Estimates, from a fitted model

Columns: ML-estimated zero-frequency dielectric constant; ML-estimated Debye temperature [K]; ML-estimated band gap [electronvolts]; ML-estimated Young's modulus [GPa]; ML-estimated rigidity modulus [GPa]
Sr3PrNb3O12 = 39 426 4.12 159 60
Ta₃Se₂NO₁₁ = 22 315 3.73 101 39
Ca2GaCrO5 = 13 513 3.08 171 67
Ca₀.₈₅Sr₀.₁₅Co₀.₉₂Al₀.₁₆Si₁.₉₂O₆ = 8 601 3.95 161 66
Ba₇Mg₅As₂P₆ = 18 267 1.26 66 27
I₄Ir = 6.4 115 1.29 25.4 10
Sc₂PB₀.₀₈As₀.₉₂O₈ = 11 623 6.01 193 74
Be₀.₅₈Mg₀.₄₂O = 9 1017 8.91 316 130
ZrTaAlO₆ = 24 604 4.75 297 110
CeP₂O₇ = 7.4 368 3.57 73 28
ScPr₂SbO₆ = 22 373 3.15 128 49
AgInSWO₈ = 11 276 3.41 67 26
TlAg₅O₄ = 12 163 1.15 40.1 15
Al₂Pt₂O₇ = 11 561 2.45 316 120
Sm2Pd2Pb4O9 = 33 263 1.42 104 40
Ca₃AlAs₃ = 15 317 1.43 78 32
LaMnN₃ (space group #62) = 28 441 0.71 200 80
Zn₀.₄₆Co₀.₅₄O = 14 471 2.73 160 61
NaPrZrO₄ = 23 442 5.03 139 55
Nd₀.₉₄Gd₀.₀₆AlO₃ = 21 593 6.22 290 120
In₂RuCoO₆ (space group #14) = 18 411 1.02 164 61
Ba₁.₉₂Nd₀.₀₄Ce₀.₀₃₈Nb₀.₀₀₂MgGe₂O₇ = 9 375 5.13 96 37
HfEuSbO₆ = 17 423 3.42 196 75
Li3V3Cu3Sb4O22 = 11 431 2.41 117 46